Predictions of a model fitted to DFT for real and hypothetical materials (not calculations):

[ML-r2SCAN+rVV10 with HSE06 band edges] Ga(010)–single-layer Sb2Te3 interface (remark: this method failed a lab check): Schottky barrier Φn = -0.22 eV
[ML-r2SCAN+rVV10 with HSE06 band edges] Re(0001)–single-layer phosphorene interface (remark: this method failed a lab check): Schottky barrier Φn = 0.54 eV